Values estimated by a neural network for materials that may not exist:

GaP (110)/ZrSi<sub>2</sub> interface by ML-r2SCAN => interface energy 0.56 J/m²
Ga<sub>2</sub>AsSb (001)/Ti<sub>3</sub>Sb interface by ML-r2SCAN => interface energy 0.10 J/m²
AlGaN<sub>2</sub> (000-1)/Zr<sub>3</sub>Si<sub>2</sub> interface by ML-r2SCAN => interface energy 0.09 J/m²
ZnO (0001)/ZrVSi interface by ML-r2SCAN => interface energy -2.84 J/m²